Machine-learning estimates, not calculations

| Crystal | Functional | Remark | Work of separation [J m⁻²] |
|---|---|---|---|
| Fd-3m MgRh2O4(100) on P-4m2 InGaAs2(001) [zincblende (100)] | surrogate r2SCAN+rVV10 | - | 3.09 |
| cubic FeCo (110) with an orthorhombic AuSn4 (110) overlayer | surrogate r2SCAN+rVV10 | - | 2.73 |
| cubic Cs2TeBr6 (100) with a tetragonal TiAl3 (001) overlayer | surrogate r2SCAN+rVV10 | this method failed a lab check: work of separation | 0.42 |
| Fddd TiGe2(001) on P63/mmc MnTe(10-12) | surrogate r2SCAN+rVV10 | this method failed a lab check: work of separation | 1.16 |
| orthorhombic V2MoO8 (010) with a rhombohedral RbHoSe2 (0001) overlayer | surrogate r2SCAN+rVV10 | - | 0.56 |
| monoclinic NbTe2 (20-1) with a hexagonal Nb2GaC (0001) overlayer | surrogate r2SCAN+rVV10 | - | 2.24 |
| Ni (001)/Ta2O5 (100) (B-type pentoxide type) | surrogate r2SCAN+rVV10 | this method failed a lab check: a work of adhesion's change between two substrates | 1.44 |
| Im-3m W(110) on P-3m1 Sm2O2Se(01-11) | surrogate r2SCAN+rVV10 | this method failed a lab check: work of separation | 1.9 |
| hexagonal WSe2 (0001) with a fcc Al (100) overlayer | surrogate r2SCAN+rVV10 | this method failed a lab check: work of separation | 0.36 |
| P42/mnm MoO2(100) on Pna21 BeSiN2(100) | surrogate r2SCAN+rVV10 | this method failed a lab check: work of separation | 2.13 |
| β-W (100) with a tetragonal Ta2Si (101) overlayer | surrogate r2SCAN+rVV10 | - | 5.89 |
| tetragonal NbTe4 (111) with a hexagonal Nb2AlC (0001) overlayer | surrogate r2SCAN+rVV10 | - | 2.89 |
| orthorhombic LaScO3 (100) with a perovskite CaSnO3 (100) overlayer | surrogate r2SCAN+rVV10 | - | 3.09 |
| rhombohedral AlF3 (01-12) with a B2 HoRh (110) overlayer | surrogate r2SCAN+rVV10 | this method failed a lab check: work of separation | 1.04 |
| P63/mmc Ta2GaC(0001) on F-43m ErAuSn(110) | surrogate r2SCAN+rVV10 | this method failed a lab check: work of separation | 3.34 |
| Pm-3m Cu3Au(110) on P-421c Pd4S(100) | surrogate r2SCAN+rVV10 | - | 3.32 |
| cubic SrCl2 (111) with a tetragonal CuAl2 (110) overlayer | surrogate r2SCAN+rVV10 | this method failed a lab check: work of separation | 0.41 |
| Au (001)/YPO4 (100) (zircon type) | surrogate r2SCAN+rVV10 | this method failed a lab check: a work of adhesion's change between two substrates | 0.67 |
| P213 RhSi(110) on Fm-3m NiSi2(110) | surrogate r2SCAN+rVV10 | - | 2.41 |
| Im-3m Nb(110) on F-43m GaN(110) | surrogate r2SCAN+rVV10 | this method failed a lab check: work of separation | 3.65 |
| TaN (10-11) [P-6m2] with a perovskite Ti3AlC (111) overlayer | surrogate r2SCAN+rVV10 | - | 4.26 |
| antiperovskite K3AuO (110) with a rhombohedral LaAlO3 (11-20) overlayer | surrogate r2SCAN+rVV10 | - | 0.65 |
| tetragonal ScVO4 (101) with a L12 VRh3 (100) overlayer | surrogate r2SCAN+rVV10 | this method failed a lab check: work of separation | 1.7 |
| cubic GaAs (100) with an orthorhombic Sr2Si (001) overlayer | surrogate r2SCAN+rVV10 | - | 1.44 |
| Pm-3m CoAl(110) on I4/mcm TiSb2(110) | surrogate r2SCAN+rVV10 | - | 2.45 |
| Cu (001)/Mo2N (100) (anti-anatase type) | surrogate r2SCAN+rVV10 | this method has passed no lab check, and failed one on pairs that react | 2.96 |
| TiAl (101)/TaC (110) (rock salt type) | surrogate r2SCAN+rVV10 | this method has passed no lab check, and failed one on pairs that react | 4.37 |
| Fd-3m HfMo2(111) on P63/mmc Ru(0001) | surrogate r2SCAN+rVV10 | - | 5.86 |
| cubic TiW (111) [bcc (111)] with a cubic CoSi2 (110) overlayer | surrogate r2SCAN+rVV10 | - | 4.57 |
| half-Heusler TmNiSb (110) with a tetragonal Nb5Te4 (100) overlayer | surrogate r2SCAN+rVV10 | this method failed a lab check: work of separation | 1.02 |
| InSe (0001) [P6_3/mmc] with a bcc Ta (111) overlayer | surrogate r2SCAN+rVV10 | this method failed a lab check: work of separation | 2.55 |
| half-Heusler DyNiSb (110) with a tetragonal PdS (101) overlayer | surrogate r2SCAN+rVV10 | - | 2.27 |